These notes report only estimates from a machine-learned model of what the named methods would give, not calculations or measurements. Some random noise has been added.

Applied to one B atom in an interstitial position bound to the AsV complex in silicon, ML-predicted HSE06 gives the interstitial detachment energy (cost of moving the added interstitial far from the cluster, all species neutral) as about 6.90 eV.
What does ML-predicted HSE06 give for the pairwise binding energy of Sc at an interstitial site as a nearest neighbour of Hf at an interstitial site in silicon (remark: all defects neutral)? 1.6 eV.
Estimated binding energy (energy released when two neutral defects form a neutral pair) for Ge containing a single Mg atom replacing Ge and S at an interstitial site as nearest neighbours (ML-predicted HSE06): 1.4 eV.
For the Zr_i defect and a substitutional Be atom side by side in germanium, the complex binding energy (sum of the two neutral formation energies minus that of the neutral pair) expected from ML-predicted HSE06 is 2.1 eV.
